Properties predicted by machine learning for materials that may not exist.

Task: estimate the ML-r2SCAN shifted to the HSE06 gap result for Rb2AgF5 (space group #123).
Answer: real part of the refractive index at 589 nm with the electric field perpendicular to c 1.7

Task: estimate the ML-r2SCAN shifted to the HSE06 gap with spin–orbit coupling result for SrTl2(CO3)2F2 (space group #166).
Answer: real part of the refractive index at 589 nm with the electric field perpendicular to c 1.9

Q: What does ML-r2SCAN shifted to the HSE06 gap give for Y3In5TiO14 (space group #150)?
A: The real part of the refractive index at 589 nm with the electric field perpendicular to c is 2.0.

Q: What does ML-r2SCAN shifted to the HSE06 gap give for BaMnTeO6 (space group #163)?
A: The real part of the refractive index at 589 nm with the electric field perpendicular to c is 2.1.

Q: What does ML-r2SCAN+rVV10 shifted to the HSE06 gap give for AlSiSe3 (space group P-31m)?
A: The real part of the refractive index at 589 nm with the electric field perpendicular to c is 3.1.

Task: estimate the ML-r2SCAN shifted to the HSE06 gap result for Ag2BeGeS4 (space group #82).
Answer: real part of the refractive index at 589 nm with the electric field perpendicular to c 2.7

Q: What does ML-r2SCAN+U shifted to the HSE06 gap give for Ba2SrAl2O6 (space group I4/mmm)?
A: The real part of the refractive index at 589 nm with the electric field perpendicular to c is 1.9.

Task: estimate the ML-r2SCAN+U shifted to the HSE06 gap result for K3Mn2Cr9Cl29 (space group #148).
Answer: real part of the refractive index at 589 nm with the electric field perpendicular to c 2.0

Q: What does ML-r2SCAN shifted to the HSE06 gap with spin–orbit coupling give for CsKB2Cl8 (space group #148)?
A: The real part of the refractive index at 589 nm with the electric field perpendicular to c is 1.7.

Q: What does ML-r2SCAN+rVV10 shifted to the HSE06 gap give for MgAt2 (space group #164)?
A: The real part of the refractive index at 589 nm with the electric field perpendicular to c is 2.4.

Task: estimate the ML-r2SCAN shifted to the HSE06 gap result for Na6TlNbO6 (space group #166).
Answer: real part of the refractive index at 589 nm with the electric field perpendicular to c 2.0

Task: estimate the ML-r2SCAN shifted to the HSE06 gap result for YAlH6 (space group #166).
Answer: real part of the refractive index at 589 nm with the electric field perpendicular to c 2.4

Q: What does ML-r2SCAN shifted to the HSE06 gap give for Na3Al3HfSe8 (space group #166)?
A: The real part of the refractive index at 589 nm with the electric field perpendicular to c is 2.9.

Q: What does ML-r2SCAN shifted to the HSE06 gap give for MgFe2S4 (space group #87)?
A: The real part of the refractive index at 589 nm with the electric field perpendicular to c is 3.1.

Task: estimate the ML-r2SCAN+rVV10 shifted to the HSE06 gap result for Al2Te3 (space group I41md).
Answer: real part of the refractive index at 589 nm with the electric field perpendicular to c 2.7

Task: estimate the ML-r2SCAN+U shifted to the HSE06 gap result for Sm2Mo2O7 (space group #88).
Answer: real part of the refractive index at 589 nm with the electric field perpendicular to c 2.3

Q: What does ML-r2SCAN shifted to the HSE06 gap give for Rb2NaEuF6 (space group #87)?
A: The real part of the refractive index at 589 nm with the electric field perpendicular to c is 1.4.

Q: What does ML-r2SCAN+rVV10 shifted to the HSE06 gap give for K2PtBr4 (space group #123)?
A: The real part of the refractive index at 589 nm with the electric field perpendicular to c is 1.9.

Task: estimate the ML-r2SCAN+rVV10 shifted to the HSE06 gap result for CsCdAl2Cl8 (space group #148).
Answer: real part of the refractive index at 589 nm with the electric field perpendicular to c 1.7

Task: estimate the ML-r2SCAN+U shifted to the HSE06 gap result for Zn2CaUF8 (space group I-4).
Answer: real part of the refractive index at 589 nm with the electric field perpendicular to c 1.6

Task: estimate the ML-r2SCAN+rVV10 shifted to the HSE06 gap result for CrSeBr (space group #156).
Answer: real part of the refractive index at 589 nm with the electric field perpendicular to c 3.1

Task: estimate the ML-r2SCAN+rVV10 shifted to the HSE06 gap result for Cu2GaInTe4 (space group #121).
Answer: real part of the refractive index at 589 nm with the electric field perpendicular to c 3.6

Q: What does ML-r2SCAN+U+rVV10 shifted to the HSE06 gap give for Tl2WCl6 (space group #87)?
A: The real part of the refractive index at 589 nm with the electric field perpendicular to c is 2.3.

Q: What does ML-r2SCAN shifted to the HSE06 gap give for CsNi2S3 (space group P63/m)?
A: The real part of the refractive index at 589 nm with the electric field perpendicular to c is 3.2.